Compound & Symmetry & System & Theory & Formation energy E$_{f}$ [eV] \\
\hline
YbGaGe & P6$_{3}$/mmc & neutral germanium-site vacancy, Ge-rich & ML-r2SCAN & 1.56 \\
RbC4O2N2H3S & C2/m & neutral O vacancy, O-rich & ML-r2SCAN & 3.23 \\
Li$_{2}$HgS$_{2}$ & I4/mmm & neutral lithium-site vacancy, Li-rich & ML-r2SCAN+rVV10 & 3.77 \\
Ba$_{2}$ZnSn$_{2}$ & C2/m & neutral tin-site vacancy, Sn-rich & ML-r2SCAN & 1.81 \\
Cr$_{9}$Mo$_{3}$N$_{4}$ & C222$_{1}$ & neutral nitrogen-site vacancy, N-rich & ML-r2SCAN & 2.13 \\
BaCd$_{2}$As$_{2}$ & P$\bar{3}$m1 & neutral arsenic-site vacancy, As-rich & ML-r2SCAN+rVV10 & 2.89 \\
Cu2PtGeSe4 & Pmn21 & neutral Pt vacancy, Pt-rich & ML-r2SCAN & 1.04 \\
Cu$_{3}$AsS$_{4}$ & I$\bar{4}$2m & neutral copper-site vacancy, Cu-rich & ML-r2SCAN & 0.53 \\
AlTaO$_{4}$ & Cmmm & neutral oxygen-site vacancy, O-rich & ML-r2SCAN & 6.43 \\
BeS & P6$_{3}$mc & neutral sulfur-site vacancy, S-rich & ML-r2SCAN & 5.38 \\
K5Ta3ZnBr21Cl & P21/m & neutral Cl vacancy, Cl-rich & ML-r2SCAN+rVV10 & 3.40 \\
RuCoGa$_{2}$ & I4/mmm & neutral ruthenium-site vacancy, Ru-rich & ML-r2SCAN & 0.62 \\